Estimated by a model fitted to DFT

## anatase TiO2, Ru interstitial in the +1 charge state
ML-estimated r2SCAN results
diffusion barrier: 1.36 eV

## wurtzite ZnO, B on interstitial sites [-1]
ML-r2SCAN results
hopping barrier for long-range diffusion: 1.32 eV

## zinc-blende BAs, -2 state of Ti_B bound to a nearest-neighbour B vacancy
ML-predicted HSE06 results
energy barrier for diffusion (excluding formation): 3.88 eV

## In2O3 in Ia-3, interstitial Nb atoms in the +4 charge state, bixbyite
estimated r2SCAN results
migration barrier: 1.54 eV

## ZnTe in F-43m, vacancy-mediated W diffusion, zinc-blende, on Zn's site, paired with a vacancy of Zn, charge -1
surrogate r2SCAN results
migration barrier: 1.65 eV

## GaP, interstitially diffusing Br [+1], zinc-blende
estimated r2SCAN results
migration enthalpy: 1.09 eV

## Y2O3 in Ia-3, W atom at an interstitial site carrying total charge +4, bixbyite
ML-HSE06 results
energy barrier for diffusion (excluding formation): 2.14 eV

## BN in P63/mmc, migration of interstitial Cd, hexagonal, charge 0
surrogate HSE06 results
kinetic barrier to long-range diffusion: 0.09 eV

## SiC, As_C with a neighbouring V_C [-2], 4H
ML-predicted r2SCAN results
rate-limiting migration barrier: 3.46 eV

## ZnSe in F-43m, As hopping via vacancies, zinc-blende, on Se's site, paired with a vacancy of Se, charge +1
estimated r2SCAN results
long-range migration barrier: 1.71 eV

## TaC, Br_Ta-V_Ta pair, rock-salt
surrogate r2SCAN results
long-range migration barrier: 4.78 eV

## Sc2O3, W_i in the +1 charge state, bixbyite
estimated r2SCAN results
energy barrier for diffusion (excluding formation): 2.19 eV

## zinc-blende GaSb, Hf on Ga moving with a neighbouring V_Ga in the 0 charge state
ML-predicted r2SCAN results
activation energy for migration: 1.82 eV

## Y3Al5O12 in Ia-3d, nitrogen migration by the interstitial mechanism, garnet, charge -3
estimated HSE06 results
migration enthalpy: 1.39 eV

## LaAlO3, -1 state of diffusing H interstitials, rhombohedral
estimated r2SCAN results
migration enthalpy: 0.92 eV

## fluorite CaF2, interstitial Au atom in the +3 charge state
ML-estimated r2SCAN results
energy barrier for diffusion (excluding formation): 2.23 eV

## Cu2O in Pn-3m, Lu interstitial, q = +3, cuprite
ML-predicted r2SCAN results
rate-limiting migration barrier: 0.74 eV

## monoclinic ZrO2, mobile interstitial Fe carrying total charge +4
ML-predicted r2SCAN results
hopping barrier for long-range diffusion: 2.8 eV

## C in Fd-3m, Mo migration by the interstitial mechanism, diamond-cubic, charge +1
ML-predicted r2SCAN results
migration barrier: 2.8 eV

## BeO in P63mc, S(i) in charge state -2, wurtzite
surrogate r2SCAN results
rate-limiting migration barrier: 2.28 eV

## GaAs in F-43m, Ga-site Fe with an adjacent Ga vacancy with charge -3, zinc-blende
surrogate r2SCAN results
migration barrier: 1.97 eV

## HfO2 in P21/c, migration of interstitial In, monoclinic, charge +3
ML-estimated r2SCAN results
migration barrier: 2.36 eV

## W, Y substituting W and migrating via a W vacancy, bcc
ML-r2SCAN results
long-range migration barrier: 2.11 eV

## Al2O3, -2 state of Se interstitial, θ-phase
ML-predicted r2SCAN results
long-range migration barrier: 0.94 eV